crystal; space group; case; theory; remark; result
(112) Au2 Ca1 Zn9 surface; I4_1/amd; -; ML-r²SCAN; -; E_vac − EF 4.0 eV
(11-22) Hf1 Nb5 Te6 surface; P6_3/mcm; -; ML-GGA-PBEsol; -; E_vac − EF 4.1 eV
(100) kotoite-type Cd3(BO3)2 surface; -; -; ML-r²SCAN; -; γ_surf 0.7 J m-2
Fe5 Ta1 Ti6; Immm; -; ML-r²SCAN; -; Drude plasma frequency 4.0 eV
(01-1) As2 O11 Se3 surface; P-1; from the bulk band edges; ML-HSE; -; IP 8.4 eV
(010) H24 K2 N2 P20 S14 surface; P-1; from the bulk band edges; ML-r²SCAN+rVV10; -; IP 5.5 eV
Mg2In2Se5; Pm; -; ML-r²SCAN+rVV10; -; modulus of elasticity in shear 15 GPa
kappa-Hf9W4S; -; -; ML-r²SCAN; -; estimated energy band gap 0.0 eV
Lu2 S2 Se1; P3_121; -; ML-DD-r²SCANH with spin-orbit coupling; -; estimated energy band gap 3.3 eV
In1 Li1 S5 Zn3; P1; point defect Br_S; ML-HSE; further charges may be stable; charge-state transition level (0/+1) referenced to the VBM 2.9 eV
(331) Ag1 F6 Sb1 surface; Fm-3m; from the bulk band edges; ML-HSE; -; IP 9.0 eV
ordered Na0.5Li0.5BC; P-3m1; temperature: 300; ML-r²SCAN; -; isotopically pure average lattice thermal conductivity at 300 K (r2SCAN, BTE) 67 W/(m·K)
Ir2P(111) [Fm-3m]/AlInP2(112) [P-4m2] [zincblende (110)] stack; -; -; ML-r²SCAN+rVV10 with HSE06 band edges; this method failed a lab check; Schottky barrier Φn 1.1 eV
(001) Cs1 Mg4 Sb3 surface; P4/mmm; from the bulk band edges; ML-r²SCAN+rVV10; -; IP 2.4 eV
MgCd2ZnTe4; I-4; -; ML-r²SCAN+rVV10; -; isotopically pure average lattice thermal conductivity at 300 K (r2SCAN, BTE) 5 W/(m·K)
Co1 Dy2 Ga6; Fm-3m; -; ML-r²SCAN; 4f levels left out; estimated energy band gap 0.0 eV